{"formula": "KBaP3O9", "sg": "P-1", "case": "(02-1) slab, from the bulk band edges", "xc": "ML-r2SCAN+U", "IP [eV]": 7.65}
{"formula": "BaAl4Se7", "sg": "Pc", "case": "(010) slab, from the bulk band edges", "xc": "ML-r2SCAN+rVV10", "IP [eV]": 6.22}